Task: estimate the ML-r²SCAN+rVV10 with HSE06 band edges result for the ZnSe(110)/CaPtF₆(011̄2) heterointerface.
Answer: hole barrier from ZnSe into CaPtF₆ 3.08 eV

Task: estimate the ML-r²SCAN result for orthorhombic MgS₂O₅ (space group Pbcn, orthorhombic).
Answer: ε_elec from r2SCAN 2.81

Task: estimate the ML-RPBE result for the (011̄1) trigonal La₅Mn₄Co₃Te₄Au surface (space group P3m1, trigonal).
Answer: energy of hydrogen adsorption with the revised Perdew–Burke–Ernzerhof (RPBE) functional -0.57 eV

Q: What does ML-r²SCAN give for BaMg3B2Sb2N8 (space group Pmn21)?
A: The clamped-ion dielectric permittivity ε(∞) is 4.81.

Task: estimate the ML-r²SCAN result for LaScSnTe (space group P1).
Answer: incompressibility 56 GPa

Q: What does ML-r²SCAN give for a dilute Ba solute in Ag (space group Fm-3m)?
A: The enthalpy of dissolution of the solute from its elemental form is 1.05 eV.

Task: estimate the ML-r²SCAN+rVV10 result for the CuAu(101)–BeO(112̄0) interface (remark: this method failed a lab check).
Answer: work of interfacial separation per unit area 0.59 J/m2

Q: What does ML-r²SCAN+rVV10 give for the Fe(110)–MgWO₄(010) interface (remark: this method failed a lab check)?
A: The work of interfacial separation per unit area is 1.08 J/m2.

Task: estimate the ML-r²SCAN+rVV10 with HSE06 band edges result for the Ir(111)–KTaO₃(110) interface.
Answer: n-type SBH 0.14 eV

Task: estimate the ML-r²SCANh result for tetragonal NdBiBrClO₂ (space group P4mm, tetragonal) (remark: without LO-TO splitting).
Answer: ω_max(Γ) 493 cm^-1

Task: estimate the ML-r²SCAN result for orthorhombic In₂Ni₄AgRh₅ (space group Cmmm, orthorhombic).
Answer: estimated Eg 0.00 eV

Q: What does ML-r²SCAN give for V_Nb[0] in hexagonal NbC₈ (space group P6/mmm, hexagonal) (Nb-rich chemical potentials)?
A: The E_form is 3.11 eV.